# Learned estimates of DFT results for possibly hypothetical materials (not first-principles results)

Crystal, Space group, System, Method, Surface energy [J/m2]
Ti5GeSi2, Fmmm, (133) surface, ML-r²SCAN, 2.12
TaSn2Ba3KO10(21-2) surface, "P-1, no. 2", -, ML-r²SCAN, 1.04